Machine-learning estimates, not calculations

* La(111) [Fm-3m] on ZrCoBi(100) [F-43m]: ML-predicted r2SCAN+rVV10 (remark: this method failed a lab check: work of separation) work of separation W_sep 2.36 J m-2
* BaHBr(001) [P4/nmm] on ZnSe(100) [F-43m]: ML-predicted r2SCAN+rVV10 work of separation W_sep 0.24 J m-2
* Co3O4(100) [Fd-3m] on LiOH(001) [P4/nmm]: ML-predicted r2SCAN+rVV10 work of separation W_sep 0.99 J m-2
* CoSn(0001) [P6/mmm] on BeO(0001)A [P63mc]: ML-predicted r2SCAN+rVV10 (remark: this method failed a lab check: work of separation) work of separation W_sep 2.51 J m-2
* SrCu2O2(100) [I41/amd] on ScAl3N4(010) [Cm] [wurtzite (11-20)]: ML-predicted r2SCAN+rVV10 work of separation W_sep 2.32 J m-2
* Sr(10-11) [P63/mmc] on Ti4O5(100) [I4/m]: ML-predicted r2SCAN+rVV10 work of separation W_sep 1.47 J m-2
* P21212 Pd7Se4(010) on Fm-3m Ar(110): ML-predicted r2SCAN+rVV10 (remark: this method failed a lab check: work of separation) work of separation W_sep 0.17 J m-2
* Co(111) [Fm-3m] on BaTe2(101) [I4/mcm]: ML-predicted r2SCAN+rVV10 (remark: this method failed a lab check: work of separation) work of separation W_sep 1.83 J m-2
* Zr5Ge3(10-10) [P63/mcm] on Ca4Bi2O(001) [I4/mmm]: ML-predicted r2SCAN+rVV10 (remark: this method failed a lab check: work of separation) work of separation W_sep 1.53 J m-2
* Ca3BN3(110) [P4/mmm] on SiO2(101) [P41212]: ML-predicted r2SCAN+rVV10 work of separation W_sep 2.88 J m-2
* YbPd(111) [Pm-3m] on Bi2Se3(0001) [R-3m]: ML-predicted r2SCAN+rVV10 (remark: this method failed a lab check: work of separation) work of separation W_sep 1.42 J m-2
* Y4C5(010) [Pbam] on K(100) [Im-3m]: ML-predicted r2SCAN+rVV10 work of separation W_sep 0.79 J m-2
* CdZnTe2(112) [P-4m2] [zincblende (110)] on GeO2(110) [P42/mnm]: ML-predicted r2SCAN+rVV10 work of separation W_sep 0.78 J m-2
* Fm-3m ZrC(100) on Pnma SrCO3(101): ML-predicted r2SCAN+rVV10 (remark: this method failed a lab check: work of separation) work of separation W_sep 0.71 J m-2
* LaRh(001) [Cmcm] on RuGa2(001) [Fddd]: ML-predicted r2SCAN+rVV10 (remark: this method failed a lab check: work of separation) work of separation W_sep 2.57 J m-2
* PtSb(10-10) [P63/mmc] on V2AlC(0001) [P63/mmc]: ML-predicted r2SCAN+rVV10 work of separation W_sep 3.2 J m-2